Estimates, from a fitted model

# ML-estimated Debye characteristic temperature [K]; ML-estimated highest Γ-point phonon frequency [THz]; ML-estimated incompressibility [GPa]; ML-estimated polycrystalline Young's modulus [GPa]
LiInSeS 250 11.3 39 41
LaMnAu2 158 4.74 80 58
C0.9Mo0.1 (Im-3m) 968 40.2 230 450
YLa6Sn6 220 5.08 57 77
Ba2Y0.99Fe0.01Cu3O6.85 398 17.5 110 160
AlCuPr 268 8.07 70 80
PrCr2P6 476 13.7 110 180
Zr2Fe0.27Ni0.73 226 6.30 100 73
ZrFeSb 328 7.86 120 160
ScSi4 583 13.9 100 170
Tm4Bi3 185 5.01 65 80
Zr6OF10 376 17.0 90 110
GdSnAu2 157 4.35 100 63
Sr3Sc2(SiO4)3 625 29.1 140 200
LuIrIn 208 6.08 120 120
AlGaGe (P6_3/mmc) 285 8.81 64 72
EuRu3Sn6 252 7.74 110 130
LaFe0.9Ge3Ir0.1 298 8.61 100 120
ordered Al0.5In0.5Mn 354 8.92 80 130
BaFe2As0.86P1.14 352 11.0 76 120
Co1.6Cd0.4MnSi 438 11.2 170 230
Ir0.882Cr0.018Sb0.84Se 298 7.77 140 190
DyInO3 406 18.7 170 170
YP2Pt 327 11.6 140 160
Y2NiFe0.9Ca0.1O6 489 19.1 170 190
RbEuCr2Fe6As8 272 10.4 62 100
HfO2F5 223 31.0 18 33
Al13Eu 411 10.7 70 100
ScSi2Ni 538 12.6 130 190
YH3CSO7 384 84.1 49 54
Cr0.36Au4.64 158 4.84 150 80
Ca2InPd3 240 6.41 90 80